formula  symmetry  method  result
Al4RhAs  P4/mcc  ML-r2SCAN  interband part of Im ε(ω) at a photon energy of 1.5 eV 21.7
Eu5Hf3Cu2S14  P63mc  ML-r2SCAN  absolute spin polarisation at the Fermi level 98.0 %
SrNi2HgPO8  P1  ML-r²SCAN+U  phonon contribution to the Helmholtz free energy (T = 50 K) 72.7 meV/atom
C9H4ClBiP2O8  P-1  ML-HSE06  estimated smallest direct band-gap energy E_g,dir 4.28 eV
rhombohedral CuCo2Sc4  R-3m  ML-r2SCAN  interband part of Im ε(ω) at a photon energy of 2 eV 16.9
cubic Pb2Rh2Y3O11  Fd-3m  ML-r2SCAN  vibrational zero-point energy 58.1 meV/atom
tetragonal Al4Au2Mg  P4_2/mnm  ML-r2SCAN  lowest volume plasmon energy E_p 15.2 eV
tetragonal Ag2BaTe2  I4_1/amd  ML-r²SCAN+rVV10  ΔE_f with SOC -0.85 eV per atom